Estimated by a model fitted to DFT

Task: estimate the estimated r2SCAN+rVV10 result for the LaSe(100) [Fm-3m]/TbN(100) [Fm-3m] interface (remark: this method failed a lab check: work of separation).
Answer: ideal work of separation (W_sep) 1.1 J/m²

Q: What does estimated r2SCAN+rVV10 give for the Nb3Ge(100) [Pm-3n]/Ni(111) [Fm-3m] interface?
A: The ideal work of separation (W_sep) is 3.93 J/m².